Surrogate-model predictions

A F–Mg defect pair (F_i–Mg_Ge) in diamond-cubic germanium (Fd-3m, cubic) was studied in surrogate HSE06, where its pairing energy (neutral defects, energy cost of separating the pair) equals 1.55 eV.
Within ML-HSE06, a C–Ge defect pair (C_i–Ge_Zr) in monoclinic zirconium(IV) oxide (P2_1/c, monoclinic) is found to have a pairing energy (E_F at the CBM, energy cost of separating the pair) of -0.13 eV.
Within ML-predicted HSE06, Cl on C's site next to S on Si's site in 3C-SiC (F-43m) is found to have a pairing energy ((Cl_C-S_Si)^{••} from Cl_C^{•} + S_Si^{•}, energy cost of separating the pair) of 1.61 eV.
A pair made of vanadium at an interstitial site and H at an interstitial site in beta-gallium sesquioxide was studied in ML-HSE06, where its pairing energy (neutral defects, energy cost of separating the pair) equals 0.27 eV.